Approximate values: calculated results with some random noise added.

Approximate HSE predicts the binding energy of the complex (positive = bound) for Fermi level at the host's own trapped hole's level for the Li_{i}–Y_{Hf} pair in monoclinic hafnium(IV) oxide (remark: the host may rearrange around Y_Hf(+1)) to be -0.07 eV.
The value we adopt for the approximate HSE binding energy of the complex (positive = bound) for N_{O}• + N_{O}•• ⇌ (N_{O}-N_{O})••• of the N_{O}–N_{O} pair in orthorhombic hafnium(IV) oxide (No. 29) is 3.50 eV.
The binding energy of the complex (positive = bound) for p-type limit, E_F = E_v that approximate HSE assigns to a vacancy of In next to a vacancy of P in zinc-blende InP (F-43m) (remark: v_In(0) can rearrange into a lower defect; the host may rearrange around v_In(0); v_In can rearrange into a lower defect) is about 1.41 eV.
Using approximate r²SCAN, we find that the binding energy of the complex (positive = bound) for V_{La}′′′ + V_{O}• ⇌ (V_{La}-V_{O})′′ for the V_{O}–V_{La} pair in A-type lanthanum sesquioxide is 0.59 eV.
Evaluating the binding energy of the complex (positive = bound) for E_F = E_v + E_g/2 for the F_{O}–Ca_{Al} pair in α-aluminum(III) oxide (No. 167) with approximate HSE gives about 1.1 eV.
Using approximate HSE, we find that the binding energy of the complex (positive = bound) for F_{O}• + V_{O}× ⇌ (F_{O}-V_{O})• for the V_{O}–F_{O} pair in quartz (silicon(IV) oxide) (No. 154) is 0.30 eV.
[approximate HSE] The binding energy of the complex (positive = bound) for n-type limit, E_F = E_c for the Zn_{Ga}–N_{O} pair in monoclinic indium gallium zinc oxide (No. 10, ordered alloy) is about -1.1 eV.
With approximate r²SCAN, the binding energy of the complex (positive = bound) for P_{C}• + Si_{C}× ⇌ (P_{C}-Si_{C})• for the Si_{C}–P_{C} pair in 4H-carborundum is 0.3 eV.
The approximate r²SCAN prediction for the binding energy of the complex (positive = bound) for N_{O}′ + V_{O}× ⇌ (N_{O}-V_{O})′ of N on O's site next to a vacancy of O in rutile GeO2 (P42/mnm) is about 0.52 eV.
Here the binding energy of the complex (positive = bound) for p-type limit, E_F = E_v for the Ga_{Cd}–Ga_{Cd} pair in zincblende cadmium(II) telluride (No. 216) is given by approximate HSE as -0.52 eV.
Based on approximate HSE, the binding energy of the complex (positive = bound) for E_F = E_v + E_g/2 for the Zr_{In}–Ge_{In} pair in c-diindium trioxide is estimated at -0.2 eV.
Approximate HSE predicts the binding energy of the complex (positive = bound) for Mg_{Zr}× + Si_{Zr}× ⇌ (Mg_{Zr}-Si_{Zr})× for the Si_{Zr}–Mg_{Zr} pair in monoclinic zirconium(IV) oxide (No. 14) (remark: the host may rearrange around Mg_Zr–Si_Zr(0)) to be about 1.00 eV.
Estimated binding energy of the complex (positive = bound) for B_{Ga}× + Ge_{Ga}• ⇌ (B_{Ga}-Ge_{Ga})• for B on Ga's site next to Ge on Ga's site in wurtzite GaN (P63mc) (approximate r²SCAN): about -0.1 eV.
Approximate r²SCAN binding energy of the complex (positive = bound) for Al_{Hf}• + Y_{Hf}× ⇌ (Al_{Hf}-Y_{Hf})• for Al on Hf's site next to Y on Hf's site in HfO2 (Pca21) (remark: the host may rearrange around Al_Hf–Y_Hf(+1); the host may rearrange around Al_Hf(+1)): 0.54 eV.
Here the binding energy of the complex (positive = bound) for n-type limit, E_F = E_c for P on Si's site next to interstitial C in 4H-SiC (P63mc) is given by approximate HSE as 2.25 eV.
Result for the F_{O}–C_{O} pair in beta-gallium sesquioxide, approximate HSE level, binding energy of the complex (positive = bound) for C_{O}′′ + F_{O}• ⇌ (C_{O}-F_{O})′: about 0.94 eV.
The approximate HSE data give the binding energy of the complex (positive = bound) for V_{O}•• + V_{Zr}′ ⇌ (V_{O}-V_{Zr})• for a vacancy of O next to a vacancy of Zr in HfZrO4 (Pc, an ordered alloy) (remark: the host may rearrange around v_O–v_Zr(+1); the host may rearrange around v_Zr(-1); v_Zr can rearrange into a lower defect) as about 1.55 eV.
We consider the Si_{C}–C_{Si} pair in 4H-carborundum (No. 186), for which the approximate HSE binding energy of the complex (positive = bound) for p-type limit, E_F = E_v is 2.31 eV.
